Estimated by a model fitted to DFT

formula; system; theory; neutral-state association energy [eV]
baddeleyite-type HfO2; nearest-neighbour pair of a single Hf vacancy and Y substituting for Hf; estimated HSE06; 0.96